To the reader: each result here is what a machine-learned model estimates the named functional would give, not a calculation or measurement. Some random noise has been added.

Checked the ML-r2SCAN segregation energy (best interface site versus semiconductor bulk, negative values favour pile-up) for interstitial Cr at the interface between VGe2 (CrSi2 type) and Si(001) (remark: an idealized interface) and got about -1.7 eV.
The table lists the ML-HSE06 pair binding strength (energy by which the neutral pair lies below its separate neutral constituents) for a defect pair in bulk 2H-WS2 with the Se-on-S substitution next to one Co atom in place of a host W atom as about 0.08 eV.
The predicted relaxed separation work (lower of the values for leaving the impurity on the film or on the substrate) for the Nb(110)-on-HfO2(-111) (baddeleyite structure) interface carrying 1/3 ML of F (remark: this method failed a lab check: a work of adhesion's change between two substrates), using ML-r2SCAN+rVV10, is about 1.32 J/m2.
ML-HSE06 | an extra Ta atom between lattice sites and Al occupying one Si site side by side in ZrSiO4 (I41/amd) | pair binding strength (energy by which the neutral pair lies below its separate neutral constituents) | 6.4 eV
The short answer is that the ML-r2SCAN interfacial work of separation (both surfaces relaxed, impurity retained by the one that binds it more strongly) for TiN(001) in contact with B-ended aluminium diboride-type MgB2(0001) across an interface containing 4.1 atoms of H per square nanometre (remark: not checked against measurements) is 1.5 J/m2.
Checked the ML-r2SCAN solute segregation energy (energy with the dopant at its preferred interface site less that with it in the semiconductor) for one P atom in place of a host Si atom where TaS2 meets Si(001) (remark: an idealized interface) and got about -0.48 eV.
This section concerns Ir(111) on M′-fergusonite-type YTaO4(010) with Ti impurities at 2.5e14 cm⁻² where the two meet (remark: not checked against measurements), whose interfacial work of separation in ML-r2SCAN is 1.0 J/m2.
This section concerns the Zn_Si substitutional defect at the buried interface of V3Pd (relaxed from COD 1523039)-covered SiGe(110) (remark: an idealized interface), whose interface segregation energy in ML-r2SCAN is -1.4 eV.
We report the ML-r2SCAN work of separation after relaxation for Ag(001) in contact with ZrO2(001) (tetragonal zirconia structure) across an interface containing 12.4 F atoms per square nanometre (remark: not checked against measurements) as 1.1 J/m2.
